Estimates, from a fitted model

Columns: ML-estimated formation enthalpy [eV/atom]; ML-estimated elastic modulus E [gigapascals]; ML-estimated melting temperature [kelvin]; ML-estimated thermal conductivity [W/(m K)]
MgP is -0.68, 90, 1467, 3.6
Ce$_{2}$MnO$_{3}$ is -3.15, 150, 2295, 3.7
NaFe$_{3}$F$_{10}$ is -2.62, 69, 982, 3.0
K5Be2FeF11 is -3.13, 44, 951, 1.4
Zn3Al2(SiO4)3 is -2.88, 230, 1778, 3.9
CsIn3Br10 is -1.20, 15, 620, 0.47
Ca$_{2}$MgGe$_{2}$S$_{7}$ is -1.33, 54, 1208, 1.3
Ti$_{0.916}$B$_{0.4}$S$_{1.6}$ is -1.36, 120, 1608, 3.1